| formula | symmetry | theory | G [GPa] |
|---|---|---|---|
| Ti3H12Li2N6O7S | No. 15 | ML-r2SCAN+rVV10 | 20 |